None of the values below was calculated or measured; each is a machine-learned estimate of what the named method would yield. Some random noise has been added.

At the ML-r²SCAN level, the bulk-to-interface segregation energy for the Zn_i defect at the interface that SiGe(001) forms with Ni<sub>3</sub>Ge (remark: an idealized interface) is -2.27 eV.
Checked the ML-HSE06 binding energy of the complex (positive means attraction) for neutral pair from neutral constituents for Cl on Se's site next to interstitial Cl in 2H-WSe2 (P63/mmc) and got 1.47 eV.
The predicted relaxed work of adhesion for an overlayer of Pd(001) on Li<sub>3</sub>PO<sub>4</sub>(010) with 0.83 ML of O at the buried interface (remark: not checked against measurements), using ML-r²SCAN, is about 0.24 J/m2.
With exchange and correlation described by ML-HSE06, the attachment energy (one extra neutral interstitial joining a neutral cluster, positive if bound) for the Li interstitial added to the vacancy-dopant cluster Al2V in diamond cubic elemental silicon (Fd-3m) is 1.05 eV.
For the TeZnV complex in diamond-cubic Ge (Fd-3m) (remark: all defects neutral), the overall binding energy at the ML-HSE06 level of theory is 3.6 eV.
The ML-r²SCAN data give the relaxed adhesion energy (work per area to split the interface, minimized over which surface keeps the impurity) for a film of Ag(001) on MoB<sub>2</sub>(10-14) with B at 1.11 monolayer coverage at the interface (remark: not checked against measurements) as about 1.5 J/m2.
In the ML-r²SCAN description of the W interstitial at the interface between EuSi<sub>2</sub> (ThSi2 type) and Si(110) (remark: an idealized interface), the segregation energy (best interface site versus semiconductor bulk, negative values favour pile-up) is about -2.7 eV.
As for the complex formed by a substitutional Te impurity at the As site and C in an interstitial position (Te_{As}–C_{i}) in cubic boron monoarsenide (#216), the binding energy (positive if they attract) (between neutral defects) with ML-HSE06 comes out at 0.8 eV.
With the ML-r²SCAN functional, the segregation energy (minimum dopant energy over interface sites minus its energy within the semiconductor) for one Ge atom in place of a host Si atom at the TiAl<sub>2</sub>/Si(111) interface (remark: an idealized interface) works out to 0.3 eV.
For substitutional P on the Si site in the interfacial region of amorphous In<sub>0.9</sub>P<sub>0.1</sub>O<sub>1.6</sub>/Si(001) (remark: an idealized interface; a learned potential made the glass), the interfacial segregation energy (energy at the preferred interface site, taking the semiconductor interior as zero) expected from ML-r²SCAN is about -0.5 eV.
The table lists the ML-r²SCAN segregation energy (best interface site versus semiconductor bulk, negative values favour pile-up) for B on a host lattice site at the boundary between Ge(111) and a film of TiSi (remark: an idealized interface) as -1.03 eV.
The short answer is that the ML-r²SCAN bulk-to-interface segregation energy for the Na_i defect at an interface site in the amorphous Si<sub>x</sub>Ge<sub>1−x</sub>O<sub>2</sub> (x = 0.7)/Si(001) stack (remark: an idealized interface; a learned potential made the glass) is -4.0 eV.
The relaxed adhesion energy (work per area to split the interface, minimized over which surface keeps the impurity) for the Cu(111)/SrF<sub>2</sub>(110) interface after the addition of 11.7 atoms/nm² of Cl (remark: this method failed a lab check: a work of adhesion's change between two substrates), according to ML-r2SCAN+rVV10, is about 0.4 J/m2.
For an interstitial Hf atom at the Ge(111) face beneath a layer of PtSi (remark: an idealized interface), we find the ML-r²SCAN interfacial segregation energy (energy at the preferred interface site, taking the semiconductor interior as zero) to be about -3.01 eV.
In ML-r²SCAN, the energy of segregation (dopant at the optimal interface site minus dopant in the semiconductor) associated with a single Mn interstitial located at the Si(001)/amorphous Al<sub>2</sub>Mg<sub>2</sub>O<sub>5</sub> boundary (remark: an idealized interface; a learned potential made the glass) is about 0.0 eV.
